Rough figures, taken from calculations and perturbed at random

bixbyite In2O3 (Ia-3), N occupying one O site as a nearest neighbour of Ga substituting for In by approximate HSE06 -> pair binding energy at total charge -1 -0.07 eV
wurtzite GaN (P63mc), Sc on Ga's site next to interstitial N by approximate HSE06 -> equilibrium binding energy at the conduction band's bottom 0.83 eV
w-AlN, substitutional Hf on the Al sublattice beside Ca substituting for Al by approximate HSE06 -> binding energy when E_F lies at mid-gap 0.67 eV
polar orthorhombic HfO2, vacancy left by a missing O atom in the first coordination shell of F occupying one O site by approximate HSE06 -> fixed-charge binding energy for F_O(+1) + v_O(-1) → F_O–v_O(0) 0.14 eV
β-Ga2O3, Ca replacing a Ga atom paired with Ti in place of one Ga atom by approximate HSE06 -> energy lowering upon pairing, Ca_Ga(-1) + Ti_Ga(+1) → Ca_Ga–Ti_Ga(0) 0.64 eV
cubic GaAs, substitutional tellurium on the arsenic sublattice next to a Zn_Ga substitution by approximate HSE06 -> charge-neutral pair binding energy 2.13 eV
hexagonal BN, missing N atom beside the B vacancy by approximate HSE06 (remark: the host may rearrange around v_B–v_N(-2); v_B can rearrange into a lower defect) -> binding energy for v_B(-2) + v_N(0) → v_B–v_N(-2) 5.71 eV
zinc-blende CdTe, one Na atom in place of a host Cd atom paired with the Na_Cd substitutional defect at nearest-neighbour distance by approximate HSE06 -> binding energy evaluated at the conduction band's bottom -0.19 eV